Cu3SnP7 (P21/m) by ML-r2SCAN shifted to the HSE06 gap → refractive index at long wavelengths 3.8
CaRhGa (Pnma) by ML-r²SCAN → lowest plasmon 12 eV